Learned estimates of DFT results for materials that may not exist (not first-principles results)

We ran ML-r²SCAN shifted to the HSE06 gap on triclinic YScAl2Te2O12 [P-1] and found that its Abbe no. is 48.
When Ca3Pd4Pb13 [P42/mmc] is calculated with ML-DFT-r2SCAN, the resistivity scaling figure of merit ρλ for the best axis is 20 ×10⁻¹⁶ Ω m².